Estimated by a model fitted to DFT

Formula; Theory; Remark; Result
cubic TiRu(111) on antifluorite sodium telluride (111); ML-estimated r2SCAN+rVV10; this method failed a lab check: work of separation; separation work 1.1 J/m2
α-Pt₂Si(112) on fcc copper(110); ML-estimated r2SCAN+rVV10; -; separation work 2.9 J/m2
Fd-3m Pd13Te3(100) on P63/mmc TaS2(0001); ML-estimated r2SCAN+rVV10; -; separation work 1.4 J/m2
Pm-3m ScPt(110) on Cmcm Pd3S(110); ML-estimated r2SCAN+rVV10; -; separation work 3.2 J/m2
I4/mcm Mo5Ge3(110) on P3121 GeO2(10-11); ML-estimated r2SCAN+rVV10; this method failed a lab check: work of separation; separation work 2.4 J/m2
Pm-3m TbZn(110) on Pnma PtSi(100); ML-estimated r2SCAN+rVV10; -; separation work 3.1 J/m2
orthorhombic yttrium monosilicide (010) on tetragonal Hf₅Te₄(110); ML-estimated r2SCAN+rVV10; -; separation work 1.2 J/m2
film of gold(001) on molybdenum dioxide (100); ML-estimated r2SCAN+rVV10; this method has passed no lab check, and failed one on pairs that react; ideal work of separation (W_sep) 1.1 J/m2
bcc niobium(110) on tetragonal titanium hydride (112); ML-estimated r2SCAN+rVV10; -; separation work 2.9 J/m2
Cmcm FeAl6(001) on P-3m1 CaMg2Sb2(0001); ML-estimated r2SCAN+rVV10; this method failed a lab check: work of separation; separation work 1.2 J/m2
Fm-3m Ir(110) on Pm-3m CuAu3(111); ML-estimated r2SCAN+rVV10; -; separation work 3.5 J/m2
film of iridium(001) on calcium titanate (100); ML-estimated r2SCAN+rVV10; this method failed a lab check: a work of adhesion's change between two substrates; ideal work of separation (W_sep) 1.7 J/m2